Compound; Space group; Case; Theory; Remark; Result
As4Ga2MgSi; #216; -; ML-r²SCAN; -; shear modulus 37.3 GPa
Mo(F) alloy at 900 K; -; -; ML-r²SCAN; -; ΔG_seg (bulk → GB) -2.62 eV
non-crystalline 61Ta2O5–39Ga2O3 (mol%); -; -; ML-r2SCAN+rVV10; a learned potential made the glass; tensile modulus 88 GPa
cubic PbTe(111)/cubic Si(100) junction, coincidence cell 3; -; -; ML-r2SCAN+rVV10 with HSE06 band edges; -; valence band lineup (PbTe measured from Si) -0.04 eV
GaLiSe2; #122; -; ML-r²SCAN; -; electronic contribution to the dielectric constant 5.32
ordered Sr0.5Ca1.5MnCr; #25; -; ML-r²SCAN; -; formation enthalpy 0.15 eV per atom
amorphous SiO2/HfO2 gate stack with 50% Tb–50% Zr oxide dipole layer; -; -; ML-r²SCAN; "a learned potential made the glass; this method failed a lab check; the HfO2 is largely crystalline"; shift in threshold voltage -0.247 V
β-Al0.5In0.25Ga1.25O3/β-Al1.5Ga0.5O3 heterojunction on a (−201) β-Ga2O3 substrate; -; -; an ML model of a dielectric-dependent hybrid with spin–orbit coupling; this method failed a lab check; valence band lineup (β-Al0.5In0.25Ga1.25O3 measured from β-Al1.5Ga0.5O3) 0.52 eV
Br3CeI4; #5; -; ML-HSEsol; -; formation enthalpy -0.92 eV per atom
TaI2Cl2; Immm; (011) surface; ML-r2SCAN+rVV10; -; ionization potential 6.19 eV
double perovskite Ba2InNbO6; -; substitutional Ti impurity at the Nb site (TiNb); ML-r2SCAN with HSE06 band edges; further charges may be stable; ε(0/+) − Ev 0.78 eV
Al3GeHf3Mg4N12; #85; -; ML-r²SCAN; -; predicted energy band gap 0.00 eV